Estimates for ideal, clean interfaces

compound & theory & remark & work of separation W$_{sep}$ [J m-2] \\
\hline
Ti (0001) (P6$_{3}$/mmc)/AlInAs$_{2}$ (100) (P$\bar{4}$m2) [zincblende (110)] junction & estimated r2SCAN+rVV10 & this method failed a lab check: work of separation & 2.61 \\